Output of a DFT surrogate for known or invented materials (not calculations).

Formula  Symmetry  Case  Theory  Remark  Result
SrHf0.5Ti0.5O3/Ba0.5Ca0.5TiO3 on KTaO3(001)  -  -  an ML model of a dielectric-dependent hybrid + SOC  this method failed a lab check  band offset CBM(Ba0.5Ca0.5TiO3) − CBM(SrHf0.5Ti0.5O3) -0.95 eV
InPd3Te4  Pm-3n, no. 223  -  ML-r2SCAN  -  room-temperature resistivity 76 micro-ohm cm
amorphous Sn39Se31Te30  -  -  ML-r2SCAN+rVV10  a learned potential made the glass  density 5.63 g cm⁻³
BaCuCr2O8  P-1, no. 2  at 300 K  ML-r2SCAN+U  -  lattice contribution to thermal conductivity in the isotopically pure limit 1.84 W/m·K
H2SbOF3·H2O  P21/c  -  ML-HSE06  -  estimated VBM–CBM gap 6.01 eV
amorphous SiO2/HfO2 with a mixed-oxide dipole layer (50% Gd, 50% Ga)  -  -  ML-r2SCAN  a learned potential made the glass; this method failed a lab check; the HfO2 is largely crystalline  threshold voltage shift -0.210 V
Ba4Sr4Se3O5  P-1  at 300 K  ML-r2SCAN  -  lattice contribution to thermal conductivity in the isotopically pure limit 1.57 W/m·K
SrLaAuTeSe2  Cmcm, no. 63  substitutional lead impurity at the tellurium site (PbTe)  ML-r2SCAN+rVV10 with HSE06 band edges  further charges may be stable  (0/-) defect level above the top of the valence band 0.74 eV